Estimated by a model fitted to DFT

At the ML-estimated HSE06 level, the H–Sc complex (H_i–Sc_Zn) in wurtzite ZnO shows an Eb (neutral pair from neutral constituents, energy cost of separating the pair) of -0.38 eV.

At the ML-predicted HSE06 level, the Cr–B complex (Cr_i–B_Si) in 4H-SiC shows an Eb (EF at midgap, energy cost of separating the pair) of 1.76 eV.

At the ML-predicted HSE06 level, the Cr–Mg complex (Cr_i–Mg_Ge) in rutile GeO2 in P42/mnm, No. 136 (remark: shallow levels aren't counted) shows a (2+/+) charge transition level above the VBM of 0.39 eV.

According to estimated HSE06, P on Ga's site next to interstitial Mn in wurtzite GaN in P63mc has an Eb ((P_Ga-Mn_i)^{0} from P_Ga^{0} + Mn_i^{0}, energy cost of separating the pair) of 1.46 eV.

According to ML-estimated r2SCAN, Si interstitial migration in monoclinic HfO2 in P21/c, No. 14 (charge state +2) has a migration barrier of 2.74 eV.

At the ML-predicted HSE06 level, the Cl–Ca complex (Cl_i–Ca_Al) in sapphire (Al2O3) shows an Eb ((Ca_Al-Cl_i)^{0} from Ca_Al^{-} + Cl_i^{+}, energy cost of separating the pair) of 1.05 eV.

At the surrogate HSE06 level, the As–Al complex (As_Zr–Al_Hf) in ordered Hf0.5Zr0.5O2 in Pc, No. 7 (an ordered alloy) shows an Eb (neutral pair from neutral constituents, energy cost of separating the pair) of 3.25 eV.

At the ML-HSE06 level, the Ga–Ba complex (Ga_Zr–Ba_Zr) in monoclinic ZrO2 in P21/c, No. 14 shows an Eb (Fermi level at the host's own trapped hole's level, energy cost of separating the pair) of 0.64 eV.

At the surrogate HSE06 level, the Sn–Li complex (Sn_Mo–Li_Mo) in molybdenite (MoS2) in P63/mmc, No. 194 (remark: shallow levels aren't counted) shows a (2-/3-) charge transition level below the CBM of 0.3 eV.

According to ML-HSE06, the Ge–Ag complex (Ge_Ga–Ag_In) in InGaZnO4 in P2/m, No. 10 (an ordered alloy) has an Eb (EF at the CBM, energy cost of separating the pair) of 0.66 eV.

According to ML-predicted HSE06, the F–Cl complex (F_i–Cl_i) in romarchite (SnO) has an Eb ((Cl_i-F_i)^{0} from Cl_i^{+} + F_i^{-}, energy cost of separating the pair) of 0.71 eV.

At the surrogate HSE06 level, P on Si's site next to interstitial vanadium (V, which isn't a vacancy) in diamond cubic Si in Fd-3m (remark: shallow levels aren't counted) shows a (2+/+) charge transition level above the VBM of 0.49 eV.

According to ML-HSE06, interstitial Li next to interstitial O in wurtzite AlN in P63mc has an Eb (EF at the CBM, energy cost of separating the pair) of 1.54 eV.

At the ML-estimated HSE06 level, the Co–C complex (Co_i–C_Ga) in beta-Ga2O3 in C2/m, No. 12 shows an Eb (EF at the CBM, energy cost of separating the pair) of 1.31 eV.

According to ML-estimated HSE06, the Li–Cu complex (Li_i–Cu_i) in zinc-blende InP in F-43m, No. 216 has an Eb ((Cu_i-Li_i)^{2+} from Cu_i^{+} + Li_i^{+}, energy cost of separating the pair) of -0.19 eV.

According to estimated HSE06, the Si–Mn complex (Si_Sn–Mn_Sn) in cassiterite (SnO2) has an Eb (EF at midgap, energy cost of separating the pair) of 0.21 eV.

According to estimated HSE06, C-vacancy-assisted migration of C-site Ba in diamond-cubic C in Fd-3m, No. 227 (charge state +2) has a migration barrier of 9.06 eV.

At the ML-HSE06 level, Mn interstitial migration in bixbyite In2O3 in Ia-3, No. 206 (charge state 0) shows a migration barrier of 0.74 eV.

At the estimated HSE06 level, the La–K complex (La_Ga–K_Ga) in zinc-blende GaSb in F-43m, No. 216 (remark: shallow levels aren't counted) shows a (0/-) charge transition level above the VBM of 0.32 eV.

At the surrogate HSE06 level, the Ti–Ag complex (Ti_Y–Ag_Y) in cubic Y2O3 in Ia-3, No. 206 shows an Eb ((Ag_Y-Ti_Y)^{2+} from Ag_Y^{+} + Ti_Y^{+}, energy cost of separating the pair) of 0.37 eV.

According to ML-predicted HSE06, a vacancy of O next to interstitial K in MgO in Fm-3m has an Eb ((V_O-K_i)^{3+} from V_O^{2+} + K_i^{+}, energy cost of separating the pair) of -0.62 eV.

At the ML-HSE06 level, C on O's site next to Se on O's site in wurtzite BeO in P63mc (remark: shallow levels aren't counted) shows a (4+/3+) charge transition level above the VBM of 0.86 eV.

According to ML-r2SCAN, Ni interstitial migration in rutile TiO2 in P42/mnm, No. 136 (charge state +1) has a migration barrier of 0.46 eV.

At the ML-HSE06 level, the La–Br complex (La_Si–Br_N) in β-Si3N4 in P63/m, No. 176 shows an Eb (EF at midgap, energy cost of separating the pair) of 1.99 eV.

According to ML-r2SCAN, Ta interstitial migration in zinc-blende GaAs in F-43m, No. 216 (charge state +2) has a migration barrier of 1.84 eV.

At the ML-predicted HSE06 level, the Be–Al complex (Be_Si–Al_Si) in Si2N2O in Cmc21, No. 36 shows an Eb (EF at the VBM, energy cost of separating the pair) of 0.89 eV.

According to ML-predicted HSE06, C interstitial migration in zinc-blende CdTe in F-43m, No. 216 (charge state 0) has a migration barrier of 0.84 eV.

According to ML-estimated HSE06, the vacancy–N complex (V_As–N_As) in zinc-blende BAs (remark: shallow levels aren't counted) has a (+/0) charge transition level above the VBM of 0.64 eV.

At the ML-r2SCAN level, Pd migration by the interstitial mechanism in SiO2 in P3221 (α-quartz, charge +2) shows a migration barrier of 0.51 eV.

At the estimated HSE06 level, P on Se's site next to Sc on W's site in 2H-WSe2 in P63/mmc (remark: shallow levels aren't counted) shows a (2-/3-) charge transition level above the VBM of 1.23 eV.

At the surrogate HSE06 level, the Fe–O complex (Fe_i–O_N) in h-BN (remark: shallow levels aren't counted) shows a (0/-) charge transition level above the VBM of 3.88 eV.

At the ML-HSE06 level, the La–Ca complex (La_Zr–Ca_Zr) in ZrSiO4 in I41/amd, No. 141 shows an Eb (neutral pair from neutral constituents, energy cost of separating the pair) of 0.47 eV.